Surrogate-model predictions for known or invented materials (not calculations).

ML-r²SCAN with HSE06 band edges predicts that the β-Ga2O3 (001)–Zr2Ag interface (remark: this method failed a lab check) has an electron barrier of -0.1 eV.
ML-r²SCAN with HSE06 band edges predicts that EuSi2 on Si(111), with segregated Pt (remark: this method failed a lab check) has an electron barrier of 0.5 eV.
ML-r²SCAN with HSE06 band edges predicts that the H-terminated diamond (001)–Ta2Si interface (remark: this method failed a lab check) has an electron barrier of 4.9 eV.
ML-r²SCAN with HSE06 band edges predicts that the Ge (111)–NiSb interface (remark: this method failed a lab check) has an electron barrier of 0.6 eV.
ML-r²SCAN with HSE06 band edges gives the diamond (111)–RhGa interface (remark: this method failed a lab check) an electron barrier of 4.3 eV.
ML-r²SCAN with HSE06 band edges gives the GaN (000-1)–YCu2 interface (remark: this method failed a lab check) an electron barrier of 0.7 eV.
ML-r²SCAN with HSE06 band edges gives the diamond (111)–TiSi2 interface (remark: this method failed a lab check) an electron barrier of 4.0 eV.
ML-r²SCAN with HSE06 band edges predicts that the InGaAs2 (110)–ZrRh3 interface (remark: this method failed a lab check) has an electron barrier of 0.0 eV.
ML-r²SCAN with HSE06 band edges gives LaRh3 on 3C-SiC(110) (remark: this method failed a lab check) an electron barrier of 0.7 eV.
ML-r²SCAN with HSE06 band edges gives the AlP (001)–ScIr interface (remark: this method failed a lab check) an electron barrier of 0.5 eV.
ML-r²SCAN with HSE06 band edges predicts that the BAs (001)–Nb2Se3 interface (remark: this method failed a lab check) has an electron barrier of 1.3 eV.
ML-r²SCAN with HSE06 band edges gives the α-Ga2O3 (0001)–TiSi2 interface (remark: this method failed a lab check) an electron barrier of 0.2 eV.
ML-r²SCAN with HSE06 band edges gives the AlN (0001)–V3Pd interface (remark: this method failed a lab check) an electron barrier of 2.6 eV.
ML-r²SCAN with HSE06 band edges gives the AlGaSb2 (110)–Ni3B interface (remark: this method failed a lab check) an electron barrier of 0.4 eV.
ML-r²SCAN with HSE06 band edges predicts that the ZnTe (110)–Pt2Ga3 interface (remark: this method failed a lab check) has an electron barrier of 1.2 eV.
ML-r²SCAN with HSE06 band edges predicts that the CdS (10-10)–YIr interface (remark: this method failed a lab check) has an electron barrier of -0.1 eV.
ML-r²SCAN with HSE06 band edges gives the 4H-SiC (000-1)–Tl interface (remark: this method failed a lab check) an electron barrier of 2.4 eV.
ML-r²SCAN with HSE06 band edges gives NbB on InGaAs2(001) (remark: this method failed a lab check) an electron barrier of 0.0 eV.
ML-r²SCAN with HSE06 band edges predicts that the AlGaN2 (10-10)–TiNiGa interface (remark: this method failed a lab check) has an electron barrier of 1.6 eV.
ML-r²SCAN with HSE06 band edges predicts that the Si (111)–YIr interface (remark: this method failed a lab check) has an electron barrier of 0.3 eV.
ML-r²SCAN with HSE06 band edges predicts that the Ge (110)–Au3Cu interface (remark: this method failed a lab check) has an electron barrier of 0.6 eV.
ML-r²SCAN with HSE06 band edges predicts that Pt2Ge on 3C-SiC(001) (remark: this method failed a lab check) has an electron barrier of 0.6 eV.
ML-r²SCAN with HSE06 band edges predicts that the SiGe (110)–Pd3Sn interface (remark: this method failed a lab check) has an electron barrier of 0.7 eV.
ML-r²SCAN with HSE06 band edges predicts that Pt7Cu on Si(111), with segregated O (remark: this method failed a lab check) has an electron barrier of 0.7 eV.
ML-r²SCAN with HSE06 band edges predicts that Er5Ga3 on GaN(000-1) (remark: this method failed a lab check; 4f levels left out) has an electron barrier of 0.4 eV.
ML-r²SCAN with HSE06 band edges predicts that the 3C-SiC (001)–YPb2 interface (remark: this method failed a lab check) has an electron barrier of 0.4 eV.
ML-r²SCAN with HSE06 band edges predicts that the AlN (0001)–LaNi5 interface (remark: this method failed a lab check) has an electron barrier of 2.9 eV.
ML-r²SCAN with HSE06 band edges gives Pt7Cu on ZnSe(001) (remark: this method failed a lab check) an electron barrier of 1.3 eV.
ML-r²SCAN with HSE06 band edges gives the GaN (10-10)–NbCrN interface (remark: this method failed a lab check) an electron barrier of 0.8 eV.
ML-r²SCAN with HSE06 band edges gives the InAs (001)–ZrGa interface (remark: this method failed a lab check) an electron barrier of -0.4 eV.
ML-r²SCAN with HSE06 band edges predicts that the Si (001)–VPt interface, with interfacial Te (remark: this method failed a lab check) has an electron barrier of 0.5 eV.
ML-r²SCAN with HSE06 band edges predicts that Cr3Ga on Ge(110) (remark: this method failed a lab check) has an electron barrier of 0.5 eV.